{"compound": "TaFeZn2", "space_group": "P4/mmm", "method": "ML-r2SCAN", "largest magnetic moment from the spin density integrated over an atomic sphere [μB]": 2.60}